Machine-learning estimates for possibly hypothetical materials (not simulated directly)

Crystal; Space group; System; Theory; Remark; Result
AlSb/Hg0.3125Zn0.6875Se0.125Te0.875 interface, pseudomorphic on InAs(001); -; -; ML-HSE06 + spin-orbit coupling; this method failed a lab check; barrier height for holes going from AlSb to Hg0.3125Zn0.6875Se0.125Te0.875 0.15 eV
Ti14Al3Ge7 (titanium aluminum germanide); P31m; -; ML-r²SCAN; -; estimated band gap 0.00 eV
Ti3Cu2Ir6Pt intermetallic; Imm2; -; ML-r²SCAN; -; incompressibility 268 GPa
BiOS2Y; C2/m; -; ML-r2SCAN+D4; -; formation energy -1.92 eV atom⁻¹
CCo2SiSr; Cmcm; -; ML-r²SCAN; -; estimated band gap 0.00 eV
K2LiBiS3 (potassium lithium bismuth sulfide); P213; (100) face; ML-r2SCAN+rVV10; -; γ_surf 0.37 J m-2
cubic TaN(100)/α-W(110) junction, fit 3; -; -; ML-r2SCAN+rVV10; this method failed a lab check; ideal work of separation 4.02 J m-2
La3CsO (lanthanum cesium oxide); Pm-3m; (110) face; ML-r2SCAN+rVV10; -; γ_surf 0.61 J m-2
amorphous Hf0.8Al0.2O1.9/InSb insulator-semiconductor interface; -; -; ML-r2SCAN with hybrid band edges; "a learned potential made the glass; this method failed a lab check"; conduction-band offset ΔEc (barrier for electrons) 3.34 eV
amorphous Ge67Zr33 oxide; -; -; ML-r2SCAN+rVV10; a learned potential made the glass; energy of formation -2.33 eV atom⁻¹
Th4TaTe4 (thorium tantalum telluride); I4/m; (120) face; ML-r²SCAN; -; WF 3.07 eV
tetragonal CdSnP2(110)/hexagonal GaN(0001)A heterojunction; -; -; ML-r2SCAN+rVV10 with HSE06 band edges; -; barrier height for holes going from CdSnP2 to GaN 1.43 eV